# Learned estimates of DFT results for possibly hypothetical materials (not first-principles results)

According to ML-DFT (r2SCAN), Cd2HfO6Pb (R3) has an electron mass (along c) of 0.34 m_e.
At the ML-r2SCAN+rVV10 level, K4CuIn5Se10 (C2) shows an electron mass (along c) of 0.233 m_e.
At the ML-r2SCAN+rVV10 level, Cl18Fr6H6Rb2Ta3W (Cc) shows an electron mass (along c) of 8.9 m_e.
According to ML-r2SCAN+U, ClHg3O4P (Pna21) has an electron mass (along c) of 0.56 m_e.
According to ML-r2SCAN+rVV10, GeOsSe (P21/c) has an electron mass (along c) of 0.61 m_e.
At the ML-DFT (r2SCAN) level, Al12Ba5O24Sn (P3) shows an electron mass (along c) of 0.72 m_e.
According to ML-DFT (r2SCAN), CuF5K (Immm) has an electron mass (along c) of 7.2 m_e.
At the ML-DFT (r2SCAN) level, HfSnSi4O12 (C2/c) shows an electron mass (along c) of 0.58 m_e.
At the ML-DFT (r2SCAN) level, V2Ni2Ag2H3BrO11 (Pbcm) shows an electron mass (along c) of 7.5 m_e.
At the ML-r2SCAN+rVV10 level, Sc2Te3 (P-31c) shows an electron mass (along c) of 1.15 m_e.
At the ML-r2SCAN+rVV10 level, Mg2Se4Sn (P4122) shows an electron mass (along c) of 0.30 m_e.
At the ML-r2SCAN+rVV10 level, AcAs2Ba3P (Immm) shows an electron mass (along c) of 0.56 m_e.